Surrogate-model predictions

ML-predicted r2SCAN+rVV10 predicts that tetragonal Pa (110) on top of hexagonal NiSb (101̄0) has a separation work of 2.88 J/m².
ML-predicted r2SCAN+rVV10 gives tetragonal NbP (103) on top of hexagonal Ti₂InN (101̄0) a separation work of 1.94 J/m².
ML-predicted r2SCAN+rVV10 predicts that P63/mmc Er(10-11) on I41/amd GdVO4(100) (remark: this method failed a lab check: work of separation) has a separation work of 2.61 J/m².
ML-predicted r2SCAN+rVV10 gives rhombohedral Bi (011̄2) on top of cubic RhSi (110) a separation work of 1.18 J/m².
ML-predicted r2SCAN+rVV10 gives tetragonal MoO₂ (100) on top of monoclinic Nb₆C₅ (021) a separation work of 2.26 J/m².
ML-predicted r2SCAN+rVV10 gives the interface between Ta (110) and IrSi (011) (MnP structure) (remark: this method has passed no lab check, and failed one on pairs that react) an ideal work of separation (W_sep) of 4.44 J/m².
ML-predicted r2SCAN+rVV10 predicts that cubic ThSe (100) on top of rhombohedral MoB₂ (101̄1) has a separation work of 3.06 J/m².
ML-predicted r2SCAN+rVV10 predicts that tetragonal TaO₂ (110) on top of tetragonal Pt₂Si (112) has a separation work of 1.53 J/m².
ML-predicted r2SCAN+rVV10 gives tetragonal Na₂HgO₂ (001) on top of rhombohedral KBiS₂ (112̄0) a separation work of 0.33 J/m².
ML-predicted r2SCAN+rVV10 predicts that hexagonal Lu (101̄0) on top of HfO₂ (011) (Pbca) (remark: this method failed a lab check: work of separation) has a separation work of 2.73 J/m².
ML-predicted r2SCAN+rVV10 predicts that tetragonal SnO₂ (101) on top of hexagonal Si₃N₄ (101̄0) has a separation work of 2.03 J/m².
ML-predicted r2SCAN+rVV10 gives hexagonal Re (0001) on top of tetragonal MoO₂ (101) a separation work of 3.19 J/m².
ML-predicted r2SCAN+rVV10 gives tetragonal Ta₂Ni (110) on top of tetragonal HfO₂ (001) (remark: this method failed a lab check: work of separation) a separation work of 2.97 J/m².
ML-predicted r2SCAN+rVV10 gives hexagonal Ti₃AlC₂ (0001) on top of orthorhombic ScGe (111) a separation work of 3.24 J/m².
ML-predicted r2SCAN+rVV10 gives W (100) (Im3̄m) on top of monoclinic ZrTe₃ (101̄) a separation work of 2.87 J/m².
ML-predicted r2SCAN+rVV10 predicts that P21/c Pd7Se2(001) on P3121 BeF2(10-10) (remark: this method failed a lab check: work of separation) has a separation work of 0.48 J/m².
ML-predicted r2SCAN+rVV10 gives P6/mmm ZrB2(0001) on Fd-3m Ti2C(111) a separation work of 9.09 J/m².
ML-predicted r2SCAN+rVV10 gives tetragonal BiOCl (001) on top of tetragonal Cu₂ZnSnSe₄ (100) a separation work of 0.31 J/m².
ML-predicted r2SCAN+rVV10 gives cubic Pd₃Sn (111) on top of TiSi₂ (010) (Fddd) a separation work of 3.15 J/m².
ML-predicted r2SCAN+rVV10 predicts that P-3m1 Ag2F(10-10) on Pm-3m BaZrO3(110) (remark: this method failed a lab check: work of separation) has a separation work of 1.54 J/m².
ML-predicted r2SCAN+rVV10 gives cubic HfW₂ (100) on top of cubic Cu₃Au (100) a separation work of 4.45 J/m².
ML-predicted r2SCAN+rVV10 gives P-3m1 Ag2F(01-11) on Pna21 ZnCl2(100) (remark: this method failed a lab check: work of separation) a separation work of 0.85 J/m².
ML-predicted r2SCAN+rVV10 predicts that the interface between RuAl (110) and B-terminated TaB₂ (0001) (aluminium diboride structure) (remark: this method has passed no lab check, and failed one on pairs that react) has an ideal work of separation (W_sep) of 4.07 J/m².
ML-predicted r2SCAN+rVV10 predicts that cubic HfB₁₂ (110) on top of hexagonal Mn₅Ge₃ (101̄0) has a separation work of 3.66 J/m².